Estimates for ideal, clean interfaces

crystal & functional & work per unit area to separate the interface into two free surfaces [J m⁻²] \\
\hline
cubic SrMg(100)/C40 TaGe2(0001) stack & ML-predicted r2SCAN+rVV10 & 2 \\
cubic TiPtGe(100)/tetragonal BiOBr(001) stack & ML-predicted r2SCAN+rVV10 & 0.5 \\